formula  space group  theory  work function [eV]
MnYGe2(0 0 1)  No. 63  ML-r2SCAN+rVV10  4.1
Ti3Te3S(0 0 1)  No. 11  ML-r2SCAN meta-GGA  4.5